Output of a DFT surrogate for materials that may not exist (not first-principles results)

Formula	Theory	Remark	Electron Schottky barrier [eV]
AgZn on an InAs(110) substrate	ML-r²SCAN with HSE06 band edges	this method failed a lab check	-0.31
NbRh$_3$ on an AlAs(001) substrate	ML-r²SCAN with HSE06 band edges	this method failed a lab check	0.89
GdB$_6$ on a Si(001) substrate	ML-r²SCAN with HSE06 band edges	this method failed a lab check; 4f levels left out	0.35
Rh$_3$Te$_2$ on a Si(111) substrate, with segregated Pt	ML-r²SCAN with HSE06 band edges	this method failed a lab check	0.62
LaRh3 on O-terminated diamond(001)	ML-r²SCAN with HSE06 band edges	this method failed a lab check	3.81
TiPdGe on a CdTe(001) substrate	ML-r²SCAN with HSE06 band edges	this method failed a lab check	0.42
YIr$_2$ on a SiGe(110) substrate	ML-r²SCAN with HSE06 band edges	this method failed a lab check	0.65
Ir$_2$Si on an InGaP$_2$(110) substrate	ML-r²SCAN with HSE06 band edges	this method failed a lab check	0.78